Formula; Symmetry; Method; Remark; Predicted absorption onset energy minus bandgap [eV]
NaMg3H2V3O12; C2/c, No. 15; ML-r2SCAN shifted to the HSE06 gap; -; 0.064
Tl3Sb2NO12; P4/mmm; ML-r2SCAN shifted to the HSE06 gap; -; 0.901
C10H17Cl5ORuS2; P-1; ML-r2SCAN+rVV10 shifted to the HSE06 gap; -; 0.100
CuBa3O4; R-3c, No. 167; ML-r2SCAN+U shifted to the HSE06 gap; -; 0.096
Pt4BeS5; I-4m2, No. 119; ML-r2SCAN+rVV10 shifted to the HSE06 gap; -; 0.284
ZrMn2Se4; P4122, No. 91; ML-r2SCAN shifted to the HSE06 gap; -; 0.684
TlBAsIrSe2; P-3m1, No. 164; ML-r2SCAN+rVV10 shifted to the HSE06 gap; -; 0.632
CrIn2BiO6; R3, No. 146; ML-r2SCAN+U shifted to the HSE06 gap; -; 0.209
Gd2NaRbSe4; Cmcm, No. 63; ML-r2SCAN shifted to the HSE06 gap; -; 0.388
KTl(OH)2; I4/m; ML-r2SCAN shifted to the HSE06 gap; -; 0.318
Mn2I3Br; P3m1, No. 156; ML-r2SCAN+U+rVV10 shifted to the HSE06 gap; -; 0.706
Cs9B14P3O30; P1, No. 1; ML-r2SCAN shifted to the HSE06 gap + SOC; -; 0.391
HfLi2Br6; P-31m, No. 162; ML-r2SCAN+rVV10 shifted to the HSE06 gap; -; 0.149
SnTl2Te4; Pnma, No. 62; ML-r2SCAN+rVV10 shifted to the HSE06 gap; -; 0.289
Cs2Sr3LiInCl10; P-1; ML-r2SCAN+rVV10 shifted to the HSE06 gap; -; 0.077
ZrScAgS4; Imma, No. 74; ML-r2SCAN shifted to the HSE06 gap; -; 0.136
ZnFeNb4O12; P21; ML-r2SCAN+U shifted to the HSE06 gap; -; 0.165
Rb2AgSbF8; Cmcm, No. 63; ML-r2SCAN shifted to the HSE06 gap; -; 0.727
FeLu4OS6; Cm, No. 8; ML-r2SCAN shifted to the HSE06 gap; -; 0.244
BiZn2BaF9; P1, No. 1; ML-r2SCAN shifted to the HSE06 gap + SOC; -; 0.071
Y2TlCs3S6; C2/m, No. 12; ML-r2SCAN+rVV10 shifted to the HSE06 gap; -; 0.290
MnNiGa2Sr2O8; Cm, No. 8; ML-r2SCAN+U shifted to the HSE06 gap; -; 0.272
Na2CdZn2O4; C2/m; ML-r2SCAN shifted to the HSE06 gap; -; 0.411
LuSr8Ba23RbPO36; P212121, No. 19; ML-r2SCAN shifted to the HSE06 gap; -; 0.145
SnMnCo2SeS3; Cm, No. 8; ML-r2SCAN shifted to the HSE06 gap; -; 0.187
HoGaTe3; R3m; ML-r2SCAN shifted to the HSE06 gap + SOC; 4f levels left out; 0.217
GaBaLiF6; P312, No. 149; ML-r2SCAN shifted to the HSE06 gap; -; 0.257
C28H34CoCl4O12; P-1, No. 2; ML-r2SCAN+rVV10 shifted to the HSE06 gap; -; 0.786
Zn14CuTlS16; I-42m, No. 121; ML-r2SCAN shifted to the HSE06 gap; -; 0.088
NaS4; P-3, No. 147; ML-r2SCAN shifted to the HSE06 gap; -; 0.151
TlNaK2F6; P21/c, No. 14; ML-r2SCAN+rVV10 shifted to the HSE06 gap; -; 0.338
Pr4O8PCl; P42/m, No. 84; ML-r2SCAN shifted to the HSE06 gap; 4f levels left out; 0.247